Estimated by a model fitted to DFT

formula  symmetry  system  theory  result
magnesia  Fm3̄m, No. 225  Li_Mg–C_Mg center  estimated HSE06  pairing energy (isolated defects minus complex) for neutral pair from neutral constituents 4.65 eV
α-stannous oxide  -  Mo_Sn–Hf_Sn center  estimated HSE06  pairing energy (isolated defects minus complex) for Hf_Sn (q = 0) + Mo_Sn (q = +1) → (Hf_Sn–Mo_Sn) (q = +1) 0.07 eV
diamond cubic elemental silicon  -  Mg_Si–Ga_Si center  ML-HSE06  pairing energy (isolated defects minus complex) for Ga_Si (q = -1) + Mg_Si (q = +1) + h⁺ → (Ga_Si–Mg_Si) (q = +1) 1.34 eV
wurtzite zinc(II) oxide  -  Liᵢ–Ta_Zn center  ML-estimated HSE06  pairing energy (isolated defects minus complex) for Ta_Zn (q = +1) + Liᵢ (q = +1) → (Ta_Zn–Liᵢ) (q = +2) -0.5 eV
3C-carborundum  -  Siᵢ–Cuᵢ center  ML-predicted HSE06  pairing energy (isolated defects minus complex) for Cuᵢ (q = +1) + Siᵢ (q = 0) → (Cuᵢ–Siᵢ) (q = +1) 1.77 eV
alpha-quartz SiO2  P3221  Y on Si's site next to interstitial O  ML-HSE06  pairing energy (isolated defects minus complex) for neutral pair from neutral constituents 1.9 eV
wurtzite aluminium nitride  P6₃mc, No. 186  Naᵢ–B_Al center  ML-predicted HSE06  pairing energy (isolated defects minus complex) for B_Al (q = 0) + Naᵢ (q = +1) → (B_Al–Naᵢ) (q = +1) 0.46 eV
cubic boron monoarsenide  F4̄3m, No. 216  Niᵢ–Sn_B center  ML-predicted HSE06  pairing energy (isolated defects minus complex) for Fermi energy at the valence band edge -0.06 eV
cubic diamond (carbon)  -  Nᵢ–Hᵢ center  ML-predicted HSE06  pairing energy (isolated defects minus complex) for neutral pair from neutral constituents 3.65 eV
indium gallium zinc oxide  P2/m, No. 10  Nb_In–Ga_Zn center, atomically ordered alloy  estimated HSE06  pairing energy (isolated defects minus complex) for Ga_Zn (q = +1) + Nb_In (q = +2) → (Ga_Zn–Nb_In) (q = +3) -0.56 eV
zinc-blende gallium(III) arsenide  -  V_Ga–W_Ga center  estimated HSE06  pairing energy (isolated defects minus complex) for Fermi energy at the conduction band edge 0.68 eV
cubic indium(III) phosphide  F4̄3m, No. 216  Ta_In–N_P center  ML-estimated HSE06  pairing energy (isolated defects minus complex) for N_P (q = 0) + Ta_In (q = 0) → (N_P–Ta_In) (q = 0) 0.34 eV
tungstenite (tungsten disulphide)  P6₃/mmc, No. 194  Re_W–Lu_W center  ML-HSE06  pairing energy (isolated defects minus complex) for Lu_W (q = -1) + Re_W (q = +1) → (Lu_W–Re_W) (q = 0) 0.49 eV
wurtzite gallium(III) nitride  P6₃mc, No. 186  Zn_Ga–Mn_Ga center  ML-predicted HSE06  pairing energy (isolated defects minus complex) for Fermi energy at the conduction band edge -0.48 eV
cubic gallium(III) phosphide  -  V_Ga–Hf_Ga center  ML-HSE06  pairing energy (isolated defects minus complex) for Hf_Ga (q = +1) + V_Ga (q = -3) → (Hf_Ga–V_Ga) (q = -2) 1.25 eV
rhombohedral LaAlO3  R-3c  Ca on Al's site next to Ti on Al's site  ML-HSE06  pairing energy (isolated defects minus complex) for neutral pair from neutral constituents 3.75 eV